{"formula": "melt-quenched amorphous Al0.59Y0.41O1.5", "xc": "ML-r2SCAN+rVV10", "remark": "a learned potential made the glass", "Young's modulus [GPa]": 124}
{"formula": "ordered Sr0.75Ca0.25O", "sg": "Pm-3m", "xc": "ML-r2SCAN meta-GGA", "mean electron mass [electron masses]": 0.53}
{"formula": "AgNbO3/LaAl0.5Y0.5O3, (001) orientation, at the in-plane lattice constant of Y0.5Bi0.5Ga0.75Lu0.25O3", "xc": "an ML model of a dielectric-dependent hybrid with spin–orbit coupling", "remark": "this method failed a lab check", "electron barrier from the first layer into the second [eV]": 3.70}
{"formula": "Ir3Y/amorphous HfO2 interface", "xc": "ML-r2SCAN meta-GGA", "remark": "a learned potential made the glass", "unrelaxed work of separation [J/m²]": 3.04}
{"formula": "melt-quenched amorphous Cu26Sb4Te70", "xc": "ML-r2SCAN+rVV10", "remark": "a learned potential made the glass", "Young's modulus [GPa]": 25.8}
{"formula": "MoMn", "sg": "P213", "case": "(100) surface", "xc": "ML-RPBE", "adsorption energy of H by RPBE [eV]": -0.62}
{"formula": "(010) Na2CdSe2 surface", "sg": "Ibam", "xc": "ML-r2SCAN meta-GGA", "ionization potential [eV]": 4.96}
{"formula": "amorphous Si47Pd42B11 oxide", "xc": "ML-r2SCAN+rVV10", "remark": "a learned potential made the glass", "density [g/cm³]": 3.65}